a Ti(0001) coating on La-ended X1 oxyorthosilicate-structured La2SiO5(010) was studied in ML-r2SCAN+rVV10 with HSE06 band edges, where its n-type SBH equals 1.5 eV.
a Sn(100) coating on fluorite-structured CaF2(110) was studied in ML-r2SCAN+rVV10 with HSE06 band edges, where its n-type SBH equals 4.4 eV.